Estimated by a model fitted to DFT

| Formula | Method | W_sep [J m⁻²] |
|---|---|---|
| orthorhombic Ba2ZnAs2 (010)/tetragonal CaO2 (001) interface | surrogate r2SCAN+rVV10 | 0.9 |